amorphous 64.9SiO2–20.3Y2O3–14.9Ta2O5 (mol%)
functional: ML-r2SCAN+rVV10
remark: a learned potential made the glass
formation energy per atom: -3.24 eV atom⁻¹

amorphous Ge12Si6S52Se30
functional: ML-r2SCAN with HSE06's shift
remark: a learned potential made the glass; this method failed a lab check
estimated band gap energy by the Tauc method: 2.04 eV

Cu2Pd8Ga in P1
functional: ML-r2SCAN meta-GGA
bare plasma frequency ω_pl: 3.46 eV

(110)-oriented SrSAsP surface in P4mm
functional: ML-r2SCAN+rVV10
γ_surf: 0.52 J m⁻²

monolayer ZrNCl/Ta (110)
functional: ML-r2SCAN+rVV10 with HSE06 band edges
remark: this method failed a lab check
electron Schottky barrier: -0.05 eV

(001)-oriented HgZnP4 surface in P41
functional: ML-r2SCAN meta-GGA
γ_surf: 0.51 J m⁻²

Mg2Rh4Ga2B in I4/mmm
functional: ML-r2SCAN meta-GGA
modulus of rigidity: 63 GPa

BeAlGa3SiAs6 in I-42m, antisite Si on the Ga sublattice
functional: ML-HSE06 hybrid DFT
remark: further charges may be stable
(0/+) level relative to the valence band maximum: 1.77 eV

(100)-oriented Ba3Zr2S7 surface in P21/m
functional: ML-r2SCAN+rVV10
E_vac − E_VBM: 4.89 eV

Rb2PtHg in P-3m1, Pt and Rb on each other's sites, charge: 0
functional: ML-r2SCAN meta-GGA
antisite pair formation energy (nearby sites): 3.10 eV

β-Al1.5In0.5O3/β-Al1.5Ga0.5O3 on β-Ga2O3(−201)
functional: an ML model of a dielectric-dependent hybrid + spin-orbit coupling
remark: this method failed a lab check
barrier height for holes going from β-Al1.5In0.5O3 to β-Al1.5Ga0.5O3: 0.32 eV

Y3Cu4Al2 in Amm2
functional: ML-r2SCAN meta-GGA
bare plasma frequency ω_pl: 3.66 eV